At the ML-DFT (r2SCAN) level, Pt6PdBi2 (P-3m1) shows an ε″ (interband, 1.25 eV) of 40.